Surrogate-model predictions for known or invented materials (not calculations).

Q: What does ML-r2SCAN+rVV10 give for Ra3LaS4 (P2/c) (remark: without LO-TO splitting)?
A: The highest-frequency Γ mode without LO–TO splitting is 228 cm-1.